Estimates, from a fitted model

Columns: ML-estimated volume per atom [Å³]; ML-estimated thermal expansion coefficient α [ppm/K]
gold(III) phosphate (AuPO₄) 14.1 17.3
NaV₃O₉ 13.1 18.4
Rb₂PbBr₆ 35 38.4
KSr3Hg4V7Cu3O28 14.1 9.2
Pd2W3N 13.3 7.3
Ge₂Ru₂Sc 15.9 10.1
Eu₂Zn₅Ge 21 19.7
Li₂S₂NH₇ [P1̄] 11.4 27.0
KCrSO₄F 14.0 17.9
V₀.₀₁Ti₀.₉₉O₇I₂ 14.5 19.9
ZrGd₃O₇ 13.9 9.3
BaNi₂Ru₄S₁₁ [P6₃/mmc] 16.8 11.5
Ba₄AlSO₈ 16.5 15.6
Cs₄K₂CuC₃S 33 28.9
NiSn2 19.4 16.0
SrTiBrNO 17.3 13.3